Machine-learning estimates, not calculations

wurtzite GaN in P63mc, Se at a site normally held by N directly beside the O interstitial | estimated HSE06 | complex binding energy with E_F at mid-gap: -0.08 eV
tetragonal SrTiO3, Mg on the Sr sublattice in the first coordination shell of one Ba atom in place of a host Sr atom | surrogate HSE06 | stabilization energy of the pair in Ba_Sr(0) + Mg_Sr(0) → Ba_Sr–Mg_Sr(0): -0.09 eV
wurtzite AlN, Se on the N site next to W at an Al site | surrogate HSE06 | defect-pair binding energy for Se_N(+1) + W_Al(+1) → Se_N–W_Al(+2): -0.12 eV
diamond-cubic Ge in Fd-3m, O_Ge-Cl_i pair | ML-estimated HSE06 | binding energy (positive if they attract) (O_Ge(0) + Cl_i(+1) → O_Ge–Cl_i(+1)): 1.78 eV
zinc-blende GaSb, Ga on Sb's site next to interstitial Na | estimated HSE06 (remark: shallow levels aren't counted) | location of ε(0/-1) above the valence band edge: 0.03 eV
α-Al2O3, Sc on Al's site next to interstitial F | ML-predicted HSE06 | binding energy of the complex formed via Sc_Al(0) + F_i(+1) → Sc_Al–F_i(+1): 0.62 eV
silicon, Na_i-Si_i pair | surrogate HSE06 | binding energy (positive if they attract) (Fermi level at the conduction band's bottom): 1.23 eV
zincblende Si0.5Ge0.5 in F-43m, substitutional Al impurity at the Ge site adjacent to an interstitial vanadium atom, an ordered alloy | ML-predicted HSE06 | pairing energy for Al(Ge)[-] + vanadium(i)[+] → (Al(Ge)–vanadium(i))[0] (isolated defects minus complex): 0.64 eV
hexagonal La2O3 in P-3m1, Cl_i-O_i pair | ML-estimated HSE06 | binding energy of the complex formed via Cl_i(+1) + O_i(-2) → Cl_i–O_i(-1): 0.89 eV
α-quartz SiO2, Cu_i defect next to Y occupying one Si site | ML-HSE06 (remark: shallow levels aren't counted) | ε(+2/+1) measured down from the conduction band edge: 7.42 eV
diamond (C), nearest-neighbour configuration of one Ti atom in place of a host C atom and the Co interstitial | ML-predicted HSE06 (remark: shallow levels aren't counted) | 0/-1 ionization level above the VBM: 4.47 eV
monoclinic HfO2, Se on the O site next to Sr in place of one Hf atom | ML-estimated HSE06 | neutral-state association energy: 2.97 eV